Machine-learning estimates, not calculations

Compound & Functional & Remark & Work of separation [J/m²] \\
\hline
Na(110) deposited on ZnWO4(010) & estimated r2SCAN+rVV10 & this method failed a lab check: a work of adhesion's change between two substrates & 0.95 \\
Pnma LaBO3(011) on P63/mmc K3P(0001) & estimated r2SCAN+rVV10 & - & 0.97 \\
Ni3P(110) deposited on BaPd(010) & estimated r2SCAN+rVV10 & - & 1.5 \\
Ir(111) deposited on MgF2(110) & estimated r2SCAN+rVV10 & this method failed a lab check: a work of adhesion's change between two substrates & 0.59 \\
FeAl3Si2(100) deposited on V3B4(001) & estimated r2SCAN+rVV10 & - & 3.95 \\
SrSn(001) deposited on Cu3AsS4(010) & estimated r2SCAN+rVV10 & this method failed a lab check: work of separation & 1.46 \\
PrMg2(110) deposited on tetragonal ZrO2(100) & estimated r2SCAN+rVV10 & this method failed a lab check: work of separation & 1.74 \\
Mg2Sn(110) deposited on YPtSb(110) & estimated r2SCAN+rVV10 & - & 1.81 \\